Approximate values from a learned model for real and hypothetical materials.

Y$_3$Ni$_8$In (space group R3m, rhombohedral), (11$\bar{2}$3) facet / ML-DFT (r2SCAN) / WF 3.6 eV
NaFeNb$_2$O$_6$ (space group P4$_2$/nmc, tetragonal), (210) facet / ML-DFT (r2SCAN) / WF 3.6 eV
Li$_4$Ta$_3$PO$_{12}$ (space group R3, rhombohedral), O-site vacancy (V$_{O}$) / ML-DD-RSH-CAM (remark: further charges may be stable) / charge-state transition level (+/0) referenced to the VBM 5.6 eV
amorphous SiO2/HfO2 with an oxide layer of 75% Ag and 25% Cs / ML-DFT (r2SCAN) (remark: a learned potential made the glass; this method failed a lab check; the HfO2 is largely crystalline) / threshold voltage shift ΔV$_{th}$ -1.35 V
β-Ga$_{1.25}$Al$_{0.75}$O$_3$/β-Al$_{0.25}$In$_{0.25}$Ga$_{1.5}$O$_3$ heterostructure (substrate: β-AlGaO$_3$(010)) / an ML model of a dielectric-dependent hybrid + SOC (remark: this method failed a lab check) / E$_c$(β-Al$_{0.25}$In$_{0.25}$Ga$_{1.5}$O$_3$) - E$_c$(β-Al$_{0.75}$Ga$_{1.25}$O$_3$) -0.9 eV
Mg$_3$InPt (space group Cmmm, orthorhombic) / ML-DFT (r2SCAN) / plasma energy 5.5 eV
Sr$_2$AuMg (space group Amm2, orthorhombic) / ML-r2SCAN+rVV10 / ΔH$_f$ -0.4 eV/atom
amorphous Y50Hf33Co17 oxide / ML-r2SCAN+rVV10 (remark: a learned potential made the glass) / formation energy -3.6 eV/atom
Au (space group Fm$\bar{3}$m, cubic), dilute Cu impurity / ML-DFT (r2SCAN) / enthalpy of solution from the pure element 0.0 eV
Hf4Sc3In3N5 (space group Cm), (010) surface / ML-DFT (r2SCAN) / surface energy 1.5 J m-2
BiV$_3$O$_9$ (space group P2$_1$/m, monoclinic) / ML-hybrid DFT (HSE06) / predicted energy gap 3.4 eV
BaTaF₇ (space group Pa-3), K_Ba / ML-r2SCAN with HSE06 band edges (remark: further charges may be stable) / charge-state transition level (+/0) referenced to the VBM 1.1 eV
ordered In$_{0.75}$Ga$_{0.25}$Te$_{0.25}$Se$_{0.75}$ (space group R3m, rhombohedral), (0001) facet / ML-DFT (r2SCAN) / surface energy 0.0 J m-2
La4YTi4N10 (space group C2/m), (10-1) surface / an ML model of the study of adsorption in HSE06 (starting from r2SCAN's structures) / HSE06 adsorption energy of CO -1.4 eV
Ba$_5$ZrP$_4$F$_2$ (space group Amm2, orthorhombic) / ML-DFT (r2SCAN) / ΔH$_f$ -2.0 eV/atom
YZnSbS (space group R$\bar{3}$m, rhombohedral) / ML-r2SCAN+rVV10 / K$_0$ 59 GPa
P4/nmm SrTiN2(001) on I4/mmm KrF2(101) / ML-r2SCAN+rVV10 with HSE06 band edges / E$_v$(SrTiN$_2$) - E$_v$(KrF$_2$) 2.9 eV
InAl4Sb5 (space group Imm2), (011) surface, from the bulk band edges / ML-r2SCAN+rVV10 / VBM depth below vacuum 4.9 eV
Hf$_5$Sn$_3$/AlGaN$_2$(10$\bar{1}$0) contact / ML-r2SCAN with HSE06 band edges (remark: this method failed a lab check) / electron Schottky barrier 1.4 eV
ordered KCd$_{1.5}$Hg$_{4.5}$TeSe$_6$ (space group Fdd2, orthorhombic) / ML-r2SCAN+rVV10 / Tr(κ$_L$)/3 of the isotopically pure material at 300 K (BTE, r2SCAN functional) 0.24 W/mK
FrRbAlGaSe4O12 (space group P-1) / ML-DFT (r2SCAN) / m$_e$* 2.5 m_0
Cd(0001)/ML HfSe$_2$ junction / ML-r2SCAN+rVV10 / work of separation without relaxation 0.5 J m-2
La21O24N5 (space group P312) / ML-r2SCAN, quasi-harmonic to first order / r²SCAN orientation-averaged coefficient of linear thermal expansion at 300 K 8 ×10⁻⁶ K⁻¹
InAgSe2 (space group P63/mmc) / ML-DFT (r2SCAN) / ΔH$_f$ -0.4 eV/atom